Estimated by a model fitted to DFT

Compound & Method & Remark & Work of separation [J/m²] \\
\hline
tetragonal Pd₄Se(110)/trigonal Ag₂BaS₂(0001) junction & ML-estimated r2SCAN+rVV10 & this method failed a lab check: work of separation & 1.79 \\
Pm-3m ThRh3(100) on Pm-3m ZrIr3(100) & ML-estimated r2SCAN+rVV10 & - & 6.33 \\
hexagonal NiAs(10-10)/tetragonal CuAlS₂(110) junction & ML-estimated r2SCAN+rVV10 & this method failed a lab check: work of separation & 1.1 \\
P63/mmc AuSn(10-10) on P63/mmc Os(10-10) & ML-estimated r2SCAN+rVV10 & - & 2.92 \\
orthorhombic TaB(001)/tetragonal TaRu(110) junction & ML-estimated r2SCAN+rVV10 & - & 5.75 \\
P63/mmc Hf(10-10) on P63/m Ba4Ta2O9(0001) & ML-estimated r2SCAN+rVV10 & this method failed a lab check: work of separation & 1.16 \\
P42/mnm CoGa3(001) on P-3m1 Mg3Sb2(10-11) & ML-estimated r2SCAN+rVV10 & this method failed a lab check: work of separation & 1.31 \\
P21/m HfSe3(001) on Fm-3m KH(100) & ML-estimated r2SCAN+rVV10 & - & 0.32 \\
orthorhombic Fe₃C(110)/hexagonal Ta₂AlC(0001) junction & ML-estimated r2SCAN+rVV10 & - & 4.81 \\
P-43m Cu3NbS4(100) on Fm-3m YN(100) & ML-estimated r2SCAN+rVV10 & - & 1.15 \\
orthorhombic HfSi(001)/tetragonal Bi₂O₂Te(112) junction & ML-estimated r2SCAN+rVV10 & this method failed a lab check: work of separation & 1.87 \\
tetragonal TaO₂(110)/cubic PrH₂(111) junction & ML-estimated r2SCAN+rVV10 & - & 1.99 \\
cubic KF(100)/cubic BeSe(110) junction & ML-estimated r2SCAN+rVV10 & - & 0.23 \\
orthorhombic Hf₃AlN(001)/cubic V₃Si(111) junction & ML-estimated r2SCAN+rVV10 & - & 4.06 \\
trigonal SiTe₂(0001)/cubic SrO(100) junction & ML-estimated r2SCAN+rVV10 & this method failed a lab check: work of separation & 0.43 \\
cubic Pt(110)/cubic Ge(100) junction & ML-estimated r2SCAN+rVV10 & this method failed a lab check: work of separation & 4.43 \\